Read every value below as a machine-learned estimate of what the stated method would give, not as a calculation or measurement. Some random noise has been added.

The ML-estimated r²SCAN segregation energy (negative when the best interface site is more stable than a site inside the semiconductor) for tellurium occupying one Si site sitting between the IrSn2 film and the Si (110) surface (remark: an idealized interface) is -1.8 eV.
For phosphorus occupying one Si site at the junction of Pt and SiGe (001) (remark: an idealized interface), the segregation energy (final minus initial energy as the dopant leaves the semiconductor interior for the best interface site) expected from ML-estimated r²SCAN is about -1.0 eV.
The value we adopt for the ML-estimated r²SCAN interfacial segregation energy (energy at the preferred interface site, taking the semiconductor interior as zero) of boron on the Si sublattice where LaRh3 meets Si (111) (remark: an idealized interface) is about -0.4 eV.
Q: What is the ML-estimated r²SCAN segregation energy per atom (most stable interface position minus a position inside the semiconductor) for the platinum interstitial at an interface site in the PdGa5/Si (001) stack (remark: an idealized interface)? A: -3.0 eV.
For a single chlorine interstitial at the SiGe (001) face beneath a layer of Nb0.9Ti0.1O2.45 (remark: an idealized interface; a learned potential made the glass), we find the ML-estimated r²SCAN minimum segregation energy (interface minus semiconductor interior, at the most favourable site) to be -5.3 eV.
Checked the ML-estimated r²SCAN interfacial segregation energy (energy at the preferred interface site, taking the semiconductor interior as zero) for an extra silver atom between lattice sites at the interface of Sr on Si (110) (remark: an idealized interface) and got -3.3 eV.
In this work, the bulk-to-interface transfer energy (dopant energy at the best interface site minus that in the semiconductor) for antimony occupying one Si site at the interface between Mo8P5 (relaxed from COD 1527600) and Si (111) (remark: an idealized interface) at the ML-estimated r²SCAN level is about -1.53 eV.
Going by ML-estimated r²SCAN, the segregation energy (dopant energy at the best interface site minus that inside the semiconductor) for an extra tantalum atom between lattice sites in the interfacial region of Al0.6Nd0.4O1.5/Si (001) (remark: an idealized interface; a learned potential made the glass) should be 0.1 eV.
Within the ML-estimated r²SCAN approximation, the solute segregation energy (energy with the dopant at its preferred interface site less that with it in the semiconductor) for the carbon-on-Si substitution where TaN (rock salt) meets Si (111) (remark: an idealized interface) takes the value -1.1 eV.
Evaluating the best-site segregation energy for an interface between YGe and Si (111) containing the tungsten interstitial (remark: an idealized interface) with ML-estimated r²SCAN gives -1.9 eV.
At the ML-estimated r²SCAN level, the interface segregation energy (referenced to the dopant inside the semiconductor, negative if the best interface site attracts it) for an extra iron atom between lattice sites at the junction of Nb3Au2 and SiGe (110) (remark: an idealized interface) is about -2.54 eV.
